an ML model of a dielectric-dependent hybrid + SOC gives the LaScO$_{3}$/LaLuO$_{3}$ heterojunction, strained to Ba$_{0.5}$Pb$_{0.5}$SnO$_{3}$ (001) (remark: this method failed a lab check) a barrier height for electrons going from LaScO$_{3}$ to LaLuO$_{3}$ of 0.84 eV. ML-r²SCAN with HSE06 band edges gives the IrGa/Si(100) interface, with In segregation (remark: this method failed a lab check) an n-type Schottky barrier height of 0.63 eV. ML-r²SCAN+rVV10 gives Y$_{2}$ZrSe$_{5}$ [Cmcm] an E$_{f}$ of -1.89 eV atom⁻¹. ML-HSE06 hybrid DFT gives SiGeTe$_{4}$ [P2$_{1}$/c] an optical dielectric constant of 8.7. ML-r²SCANh predicts that SrWO4 [Pna21] (remark: without LO-TO splitting) has a highest optical phonon frequency at Γ of 962 cm^-1. ML-HSE06 hybrid DFT predicts that the (10$\bar{1}$0) face of Y$_{2}$O$_{3}$ (yttrium oxide) [P$\bar{3}$m1] (from the bulk band edges) has a VBM depth below vacuum of 6.13 eV. ML-HSE06 hybrid DFT predicts that ZnCr2Se4 [Cm] has an optical dielectric constant of 9.3. ML-HSEsol gives Tl$_{2}$SeI$_{4}$ [I4/mmm] an optical dielectric constant of 5.94. ML-HSE06 hybrid DFT gives Dy$_{2}$O$_{2}$Se [P$\bar{3}$m1] an optical dielectric constant of 4.95. ML-r²SCAN with HSE06's shift gives amorphous 52.7Al$_{2}$O$_{3}$·24.4MgO·22.9SrO (remark: a learned potential made the glass; this method failed a lab check) a predicted E$_{Tauc}$ of 5.23 eV. ML-r²SCAN+rVV10 gives Ag$_{2}$B$_{12}$Se$_{5}$ [Pbcm] an E$_{f}$ of -0.17 eV atom⁻¹. ML-r²SCAN+rVV10 gives C28H28N2LaO2Se4 [P-1] a predicted E$_{gap}$ of 1.06 eV. ML-r²SCAN with hybrid band edges gives a-AlNbO$_{4}$ in contact with 1L-MoS$_{2}$ (remark: a learned potential made the glass; this method failed a lab check) a conduction band offset (CBO, AlNbO$_{4}$ minus MoS$_{2}$) of 0.99 eV. ML-r2SCAN meta-GGA predicts that the Mg$_{3}$Al/a-ZrO$_{2}$ interface (remark: a learned potential made the glass) has a rigid work of separation of 2.02 J m-2. ML-HSE06 + SOC predicts that Al0.9375Ga0.0625N/In0.1875Ga0.8125N on GaN(0001) (remark: this method failed a lab check) has a barrier height for electrons going from Al$_{0.9375}$Ga$_{0.0625}$N to In$_{0.1875}$Ga$_{0.8125}$N of -1.58 eV. ML-r²SCAN with HSE06 band edges predicts that the Ta$_{2}$B/AlN(10$\bar{1}$0) interface (remark: this method failed a lab check) has an n-type Schottky barrier height of 2.47 eV.